crystal, method, remark, CBO (In0.625Ga0.375As relative to CdS) [eV]
CdS/InxGa1−xAs (x = 0.625) interface (substrate: InP(001)), ML-HSE06 + SOC, this method failed a lab check, -0.2